Neural-network predictions for possibly hypothetical materials (not first-principles results):

compound; symmetry; theory; high-frequency dielectric constant
SrLaNaSe2S; Cmcm; ML-HSE; 5.01
Li7SbO6; R3; ML-HSE; 2.92